Output of a DFT surrogate for real and hypothetical materials

[ML-r2SCAN with HSE06 band edges] film of AgZn on AlGaN2(10-10) (remark: this method failed a lab check): n-type barrier height = 2.05 eV
[ML-r2SCAN+rVV10] amorphous B0.58Si0.28Sc0.14Ox (remark: a learned potential made the glass): ρ = 2.25 g/cc
[ML-DFT (r2SCAN)] Ca9As2S6 (Pnma, no. 62), (001)-oriented surface: ionization energy = 3.03 eV
[ML-DFT (r2SCAN)] amorphous Si-Al-O-N (cation ratio Si:Al = 83:17, N/(N+O) = 0.4) (remark: a learned potential made the glass): estimated bandgap with tail states = 3.73 eV
[ML-r2SCAN+rVV10] monolayer SnS2 on TaC(100): work per unit area to rigidly separate the interface = 1.32 J m-2
[ML-DFT (r2SCAN)] Nb3Pt (P4/nmm, no. 129), (113)-oriented surface: specific surface energy = 2.39 J m-2
[ML-DFT (r2SCAN)] ZnAl2 (I4/mmm, no. 139): bulk resistivity at room temperature = 4.13 μΩ·cm
[ML-r2SCAN+rVV10] Cu3Au(111) on top of MgGa2O4(001) (remark: this method failed a lab check): work of separation (WoS) = 0.82 J m-2
[ML-r2SCAN+rVV10] Fe2Se2O7 (Imm2), (100) surface: ionization energy = 6.72 eV
[ML-DFT (r2SCAN)] Cr4AlP2 (I4/mcm, no. 140): K_0 = 98 GPa
[ML-DFT (r2SCAN)] TaNb14Al (P4/mmm, no. 123): Drude plasma energy ħΩ_p = 5.52 eV
[ML-r2SCAN+rVV10] NpGe6Bi8Ru2Pt6 (P1, no. 1): K_0 = 113 GPa
[an ML model of a learned potential] amorphous Si-Al-Sr-O-N (cation ratio Si:Al:Sr = 52:39:9, N/(N+O) = 0.35): ρ = 2.97 g/cc
[ML-r2SCAN+rVV10] CuHg2BS4 (I-42m, no. 121), (102)-oriented surface: ionization energy = 5.47 eV
[ML-r2SCAN+rVV10] Cu3Au(111) on top of LaScO3(100) (remark: this method failed a lab check): work of separation (WoS) = 1.12 J m-2
[ML-DFT (r2SCAN)] BaCa2N2 (I4/mcm, no. 140): total (electronic + ionic) dielectric constant = 33.3